Surrogate-model predictions for real and hypothetical materials:

* CoMo3Zr2 [P63/mmc, hexagonal]: ML-DFT-r2SCAN bulk elastic modulus 183 GPa
* amorphous Si0.75Zr0.15P0.1O2.05: ML-r2SCAN+rVV10 (remark: a learned potential made the glass) mass per unit volume 2.61 g/cm³